Surrogate-model predictions for possibly hypothetical materials:

Formula & Symmetry & Theory & Remark & Estimated energy band gap [eV] \\
\hline
MnPtHfO₆ & P4₂nm & ML-HSE06 hybrid DFT & - & 2.15 \\
Ca₃La₂₁Hf₈N₃₂ & Pmn2₁ & ML-HSE06 hybrid DFT & - & 0.00 \\
CsNiTc2O8 & C2/m & ML-HSE06 hybrid DFT & - & 0.00 \\
Ni2Mn3Sb(AsO4)6 & P1 & ML-HSE06 hybrid DFT & - & 2.34 \\
Sr₂CdO₂Br₂ & C2/m & ML-HSEsol & - & 4.48 \\
Sr₃ZrRuO₇ & I4mm & ML-HSE06 hybrid DFT & - & 0.04 \\
Ta₇Se₂S & Cm & ML-HSE06 hybrid DFT & - & 0.00 \\
CuLaPTe & R3m & ML-GW (G₀W₀@HSE06) & - & 0.17 \\
LaO(BrO₃) & R32 & ML-HSE06 hybrid DFT & - & 4.69 \\
Sm₃NbS₇ & Cmcm & ML-HSE06 hybrid DFT & 4f levels left out & 1.07 \\
Cs₃NdSb₂O₆ & P-3m1 & ML-HSE06 hybrid DFT & 4f levels left out & 3.89 \\
Hf₂ZrGe₂O₁₀ & C2/m & ML-G0W0 with spin-orbit coupling & - & 6.46 \\
KBaYSi₂O₇ & P-1 & ML-HSE06 hybrid DFT & - & 6.42 \\
K₂TbTlSe₃ & R-3m & ML-HSE06 hybrid DFT & 4f levels left out & 2.31 \\
Al₅Te₂Au₅Se₃S₅ & I2₁2₁2₁ & ML-DD-r2SCANH with spin-orbit coupling & - & 2.04 \\
Mg4Cd3TeS6 & P-4m2 & ML-HSE06 hybrid DFT & - & 2.02 \\
Ra2Ti3BeN6 & P1 & ML-HSE06 hybrid DFT & - & 2.46 \\
Ba₃Mg₂Zn₃Se₈ & C2/m & ML-G0W0 with spin-orbit coupling & - & 2.98 \\
Rb₂AgVSe₄ & P6₄22 & ML-HSE06 hybrid DFT & - & 1.83 \\
DyBiO & P4/nmm & ML-HSE06 hybrid DFT & 4f levels left out & 0.00 \\
Ca₂HfS₄ & Pbam & ML-HSE06 hybrid DFT & - & 2.42 \\
Fr₂MnS₂ & Ibam & ML-DD-RSH-CAM with spin-orbit coupling & - & 3.99 \\
NaBa₃AuO₆ & R3 & ML-HSE06 hybrid DFT & - & 3.53 \\
Ca5Nb4O15 & P-3c1 & ML-GW (G₀W₀@r2SCAN) & - & 5.01 \\
AgPtNH₄F₁₄ & I-4 & ML-HSE06 hybrid DFT & - & 2.91 \\
KPb4Se5 & R3 & ML-HSE06 hybrid DFT & - & 0.00 \\
PdNbO₄ & P2/c & ML-DD-r2SCANH with spin-orbit coupling & - & 1.11 \\
PdRh₄ZnIn₂ & P4/nmm & ML-HSE06 hybrid DFT & - & 0.00 \\
La₂MgPb₂₄S₃₇ & Fd-3m & ML-DD-r2SCANH with spin-orbit coupling & - & 0.68 \\
RbLa₂TlH₂Cl₆ & P2₁/c & ML-HSE06 with spin-orbit coupling & - & 4.78 \\
Y₁₆SbPt₇S₈ & P-1 & ML-HSE06 hybrid DFT & - & 0.00 \\
ScB₃O₆ & Ibam & ML-HSE06 hybrid DFT & - & 5.82 \\